Neural-network predictions for real and hypothetical materials

When Ta4AuGe [P4/mcc] is calculated with ML-r2SCAN, the elastic constant C66 is 111.1 GPa.
We ran ML-r2SCAN on Ba6Sn2Pd11 [Fmmm, No. 69] and found that its elastic constant C66 is 17.8 GPa.
When Mg4AlZn2Ga [Pm, No. 6] is calculated with ML-r2SCAN, the elastic constant C66 is 31.0 GPa.
We ran ML-r2SCAN+rVV10 on Sr3Ga2Sb4 [C2/c, No. 15] and found that its elastic constant C66 is 23.5 GPa.
When Ba4YMg5 [P4/mmm, No. 123] is calculated with ML-r2SCAN, the elastic constant C66 is 24.8 GPa.
When CaCuAl2 [Cmcm, No. 63] is calculated with ML-r2SCAN, the elastic constant C66 is 40.6 GPa.
When Hf5NbZn4 [P4/mmm, No. 123] is calculated with ML-r2SCAN, the elastic constant C66 is 79.1 GPa.
We ran ML-r2SCAN on Ruddlesden–Popper Ag2La2Ti3O10 and found that its elastic constant C66 is 73.6 GPa.
We ran ML-r2SCAN+rVV10 on RbEuBr3 [I4/mcm, No. 140] and found that its elastic constant C66 is 7.7 GPa.
We ran ML-r2SCAN on La2BePd3Ge4 [P-4m2, No. 115] and found that its elastic constant C66 is 34.9 GPa.
When In2Ga3Pd2Pt [I4mm] is calculated with ML-r2SCAN, the elastic constant C66 is 34.5 GPa.
When Mn2GeNi9 [P4/mmm, No. 123] is calculated with ML-r2SCAN, the elastic constant C66 is 136.9 GPa.
When Cr4O4Se2Ge [Amm2, No. 38] is calculated with ML-r2SCAN, the elastic constant C66 is 45.8 GPa.
We ran ML-r2SCAN on Ag2AuMg [P4/mmm] and found that its elastic constant C66 is 41.8 GPa.
When CuZnV2O7 [P21/c] is calculated with ML-r2SCAN, the elastic constant C66 is 39.0 GPa.
We ran ML-r2SCAN on Ca2CuPt7 [P4mm] and found that its elastic constant C66 is 66.5 GPa.
When BaLaCuFeO5 [P-1, No. 2] is calculated with ML-PBEsol+U, the elastic constant C66 is 62.7 GPa.
When La5YTe6 [C2/m, No. 12] is calculated with ML-r2SCAN+rVV10, the elastic constant C66 is 28.5 GPa.
When As2Te [C2/m, No. 12] is calculated with ML-r2SCAN+rVV10, the elastic constant C66 is 22.2 GPa.
We ran ML-r2SCAN on Nb3Ag5 [Cmmm, No. 65] and found that its elastic constant C66 is 46.9 GPa.
When Cs2BeSnTe2S2 [C2, No. 5] is calculated with ML-r2SCAN, the elastic constant C66 is 8.1 GPa.
We ran ML-r2SCAN+U on Y2SnRuO6 [P2_1/c, No. 14] and found that its elastic constant C66 is 85.3 GPa.
When Zr2Zn2Pt [C2/m, No. 12] is calculated with ML-r2SCAN, the elastic constant C66 is 62.4 GPa.
We ran ML-r2SCAN on ScLaAu2 [Pmn2_1, No. 31] and found that its elastic constant C66 is 29.4 GPa.